Machine-learning estimates, not calculations

Within ML-r2SCAN+rVV10, TaO2 (101) (P42/mnm) grown on MoN (11-20) (P63mc) is found to have an interfacial work of separation of 3.6 J/m2. LiBr (110) (Fm-3m) grown on Rh2O3 (100) (Pbcn) was studied in ML-r2SCAN+rVV10, where its interfacial work of separation equals 1.07 J/m2. Within ML-r2SCAN+rVV10, ZrC (100) (Fm-3m) grown on GaO2H (100) (Pnma) (remark: this method failed a lab check: work of separation) is found to have an interfacial work of separation of 0.71 J/m2. Within ML-r2SCAN+rVV10, Ba3SiO5 (110) (I4/mcm) grown on LaNbO4 (010) (C2/c) is found to have an interfacial work of separation of 1.53 J/m2. Within ML-r2SCAN+rVV10, MgRh2O4 (110) (Fd-3m) grown on SrBiO3 (10-1) (P21/c) is found to have an interfacial work of separation of 2.61 J/m2. Within ML-r2SCAN+rVV10, Ti2GaN (0001) (P63/mmc) grown on BiOI (001) (P4/nmm) (remark: this method failed a lab check: work of separation) is found to have an interfacial work of separation of 1.02 J/m2. Ta5B6 (010) (Cmmm) grown on Zr3GeO8 (001) (I-42m) was studied in ML-r2SCAN+rVV10 (remark: this method failed a lab check: work of separation), where its interfacial work of separation equals 1.64 J/m2. Within ML-r2SCAN+rVV10, InGaSb2 (001) (P-4m2) [zincblende (100)] grown on Ba3P4 (100) (Fdd2) is found to have an interfacial work of separation of 0.84 J/m2. WSi2 (101) (I4/mmm) grown on Ti3InN (100) (Pm-3m) was studied in ML-r2SCAN+rVV10, where its interfacial work of separation equals 3.4 J/m2. RbTbS2 (10-14) (R-3m) grown on HfS3 (001) (P21/m) was studied in ML-r2SCAN+rVV10, where its interfacial work of separation equals 0.29 J/m2. I41/amd YSi2(001) on P63/mmc Nb2GaC(0001) was studied in ML-r2SCAN+rVV10, where its interfacial work of separation equals 4.3 J/m2. TbHg (110) (Pm-3m) grown on K (110) (Im-3m) was studied in ML-r2SCAN+rVV10, where its interfacial work of separation equals 0.75 J/m2. Within ML-r2SCAN+rVV10, Cr3C2 (100) (Pnma) grown on YP (100) (Fm-3m) is found to have an interfacial work of separation of 2.64 J/m2. Within ML-r2SCAN+rVV10, Cu (100) (Fm-3m) grown on YAg (110) (Pm-3m) is found to have an interfacial work of separation of 2.84 J/m2. C2/m TaSb2(10-1) on Pm-3m NdZn(100) was studied in ML-r2SCAN+rVV10, where its interfacial work of separation equals 2.26 J/m2. Fm-3m Al(111) on R-3m RbHoS2(0001) was studied in ML-r2SCAN+rVV10 (remark: this method failed a lab check: work of separation), where its interfacial work of separation equals 0.21 J/m2.